Neural-network predictions for materials that may not exist (not calculations)

We ran ML-r²SCAN on a learned potential's paths on O migration by the vacancy mechanism in Ru3PdO8 (Immm) (path: the easiest) and found that its barrier height for migration is 1.61 eV.

When Nb2MoO14S2 (#2) is calculated with ML-HSE06, the estimated energy band gap is 3.41 eV.